Every entry in this file is a machine-learned estimate of what the listed functional would return, not a calculated or measured result. Some random noise has been added.

This section concerns an interface holding O impurities at 2.5e14 cm⁻² between In(101) and C-ended ζ-Fe2N-structured W2C(110) (remark: not checked against measurements), whose interfacial work of separation (both surfaces relaxed, impurity retained by the one that binds it more strongly) in ML-r2SCAN is 1.2 J/m².
Within ML-r2SCAN, the interface segregation energy for an interface between PtIn2 and Ge(001) containing interstitial vanadium (remark: an idealized interface) comes to -3.1 eV.
In the case of Zn at an interstitial site at the V3Ge/Si(110) interface (remark: an idealized interface), the best-site segregation energy (interface minus semiconductor interior) from ML-r2SCAN is -2.1 eV.
The predicted work of adhesion (energy per area to part the interface into relaxed surfaces, leaving the impurity where the energy is lower) for the Mo(110)/Ga2O3(100) (β-gallia type) interface after the addition of Cl at a coverage of 0.20 ML (remark: not checked against measurements), using ML-r2SCAN, is about 0.06 J/m².
Modelling an overlayer of Ag(111) on ruthenium diboride-structured OsB2(210) with a sheet density of 1.1e15 O atoms per cm² at the buried interface (remark: not checked against measurements) with ML-r2SCAN, one finds that the interfacial work of separation is about 0.26 J/m².
Note that the ML-HSE06 binding energy for neutral defects (positive if bound) for a complex of a Be-on-Ti substitution and an As-on-O substitution in anatase (TiO₂) is about 3.0 eV.
Evaluating the association energy (neutral defects, positive = bound) for a nearest-neighbor H_As–Si_As pair in CuAu-I ordered In0.5Ga0.5As (P-4m2, an ordered alloy) with ML-HSE06 gives 0.38 eV.
Applied to one Au atom in an interstitial position at the buried interface of Pt2Ge-covered Ge(111) (remark: an idealized interface), ML-r2SCAN gives the segregation energy (dopant energy at the best interface site minus that inside the semiconductor) as -1.52 eV.
